Within ML-DFT-r2SCAN, LaB2 [P6/mmm, no. 191] is found to have a phonon contribution to the Helmholtz free energy (T = 600 K) of -60 meV atom⁻¹.
Within ML-r2SCAN+rVV10, InCd2NaSe4 [I-42m, no. 121] is found to have a phonon contribution to the Helmholtz free energy (T = 600 K) of -211 meV atom⁻¹.
Within ML-r2SCAN+rVV10, W3VSe8 [P-6m2, no. 187] is found to have a phonon contribution to the Helmholtz free energy (T = 600 K) of -135 meV atom⁻¹.
Within ML-DFT-r2SCAN, CuMgO2 [Cmcm, no. 63] is found to have a phonon contribution to the Helmholtz free energy (T = 600 K) of -40 meV atom⁻¹.
Within ML-r2SCAN+rVV10, Sn2Mg2Sb3As [C2, no. 5] is found to have a phonon contribution to the Helmholtz free energy (T = 600 K) of -189 meV atom⁻¹.
Mo2Zr6HfRa9O27 [C2/m, no. 12] was studied in ML-r2SCAN+U, where its phonon contribution to the Helmholtz free energy (T = 600 K) equals -93 meV atom⁻¹.
Within ML-r2SCAN+U, Mn3Zn2O8 [Pmn21, no. 31] is found to have a phonon contribution to the Helmholtz free energy (T = 600 K) of -18 meV atom⁻¹.
Within ML-r2SCAN+U, RbRa2IO6 [R-3] is found to have a phonon contribution to the Helmholtz free energy (T = 600 K) of -115 meV atom⁻¹.